Machine-learning estimates, not calculations

crystal; method; work of separation [J m⁻²]
film of TaC(100) (Fm-3m) on Ta2C(0001) (P-3m1); ML-r2SCAN+rVV10; 4.08
film of CoB(001) (Pnma) on W(111) (Im-3m); ML-r2SCAN+rVV10; 4.57